Q: What does ML-r2SCAN+rVV10 with HSE06 band edges give for As vacancy in Zn2Sn2As3P in C2 (remark: further charges may be stable)?
A: The (0/−1) defect level above the top of the valence band is 0.63 eV.